Estimates for ideal, clean interfaces

- Fm-3m Al(110)/C2/m AlNbO4(001) interface: ML-estimated r2SCAN+rVV10 (remark: this method failed a lab check: work of separation) work of separation 0.68 J/m²
- P4_2/mnm MgSb2O6(100)/P-3m1 BaMg2Sb2(10-11) interface: ML-estimated r2SCAN+rVV10 work of separation 0.96 J/m²